ML-DFT (r2SCAN) predicts that LuSc₃AlB₃S₂ [Cmmm] has a reflectance at the dip minimum of 36 %.